| Compound | Method | Remark | W_sep [J m-2] |
|---|---|---|---|
| ScRh3 (100)/MnF2 (100) | ML-r²SCAN+rVV10 | this method failed a lab check | 1.4 |
| VIr3 (110)/AlInN2 (100) [wurtzite (11-20)] | ML-r²SCAN+rVV10 | this method failed a lab check | 3.1 |
| YScO3 (100)/MoB (001) | ML-r²SCAN+rVV10 | this method failed a lab check | 1.9 |
| CaO (100)/cubic ZnS (110) | ML-r²SCAN+rVV10 | this method failed a lab check | 0.6 |
| Fm-3m Ag(100) on I4/mmm In(101) | ML-r²SCAN+rVV10 | this method failed a lab check | 1.6 |
| Ti5Te4 (110)/CuAlTe2 (110) | ML-r²SCAN+rVV10 | this method failed a lab check | 0.4 |
| BaF2 (111)/AgInTe2 (110) | ML-r²SCAN+rVV10 | this method failed a lab check | 0.4 |
| SmSF (001)/Zr3Ge (110) | ML-r²SCAN+rVV10 | this method failed a lab check | 2.1 |
| LaSe (100)/LaCuO2 (01-12) | ML-r²SCAN+rVV10 | this method failed a lab check | 0.9 |
| P42/mnm IrO2(100) on R-3m B6P(10-11) | ML-r²SCAN+rVV10 | this method failed a lab check | 4.4 |
| TaSb2 (001)/SiB3 (110) | ML-r²SCAN+rVV10 | this method failed a lab check | 2.9 |
| LiB3O5 (210)/AlGaAs2 (112) [zincblende (110)] | ML-r²SCAN+rVV10 | this method failed a lab check | 0.7 |
| Ti3Al (10-10)/WC (10-10) | ML-r²SCAN+rVV10 | this method failed a lab check | 5.5 |
| cubic CdS (111)A/Li2CeP2 (0001) | ML-r²SCAN+rVV10 | this method failed a lab check | 1.0 |
| BaHfN2 (001)/BP (110) | ML-r²SCAN+rVV10 | this method failed a lab check | 0.6 |
| I4/m Ti5Se4(100) on R-3m CdCl2(0001) | ML-r²SCAN+rVV10 | this method failed a lab check | 0.2 |
| P63mc InN(10-10) on R-3m Sr3V2O8(0001) | ML-r²SCAN+rVV10 | this method failed a lab check | 1.1 |
| Fm-3m AgCl(100) on P-4m2 InGaP2(112) [zincblende (110)] | ML-r²SCAN+rVV10 | this method failed a lab check | 0.8 |
| SrMg2Bi2 (0001)/hexagonal CdS (0001)A | ML-r²SCAN+rVV10 | this method failed a lab check | 1.0 |
| P-6m2 InSe(0001) on P63/mmc Re(0001) | ML-r²SCAN+rVV10 | this method failed a lab check | 1.3 |
| TiN (100)/TiW (100) [bcc (100)] | ML-r²SCAN+rVV10 | this method failed a lab check | 3.9 |
| I41/amd Sn(100) on Pbcn FeAl3Si2(001) | ML-r²SCAN+rVV10 | this method failed a lab check | 1.8 |
| AlN (11-20)/PbTe (110), coincidence cell 2 | ML-r²SCAN+rVV10 | this method failed a lab check | 0.6 |
| R-3m RbLaSe2(10-14) on P-3m1 As2Te(0001) | ML-r²SCAN+rVV10 | this method failed a lab check | 0.4 |